{"compound": "arsenic monoselenide (AsSe)", "space_group": "P-1", "system": "at 300 kelvin", "method": "ML-r2SCAN+rVV10", "four-phonon scattering as a percentage of all scattering of heat-carrying phonons": 17}